Surrogate-model predictions for possibly hypothetical materials:

[ML-r2SCAN+rVV10] Re(0001) on Sc-ended ScB2(0001) (aluminium diboride structure) (remark: this method failed a lab check): work of separation W_sep = 4.12 J/m²
[ML-r²SCAN] Li2PtSi (P4/mmm): bulk elastic modulus = 98 GPa
[ML-r2SCAN+rVV10] Bi(0001) on Al-ended V2AlC(0001) (211 MAX structure) (remark: this method failed a lab check): work of separation W_sep = 0.83 J/m²
[ML-r²SCAN] MnMo26BC26 (P-3m1, no. 164): shear elastic modulus = 218 GPa
[ML-r²SCAN] Pd-Au-Ga compound Pd2AuGa8 (C2/m, no. 12), (110) surface: surface energy = 0.76 J/m²
[ML-r2SCAN with hybrid band edges] Ga2AsP channel with an amorphous HfTiO4 dielectric (remark: a learned potential made the glass; this method failed a lab check): electron injection barrier = 0.68 eV
[ML-r2SCAN+rVV10, quasi-harmonic to first order] Y-Cu-Sn compound YCuSn3 (I4mm, no. 107): αV/3 at 300 K (r2SCAN) = 16.4 ppm/°C
[ML-r2SCAN+rVV10] Y-Ir-Ga compound YIr2Ga7 (I4/mmm, no. 139): enthalpy of formation = -0.53 eV atom⁻¹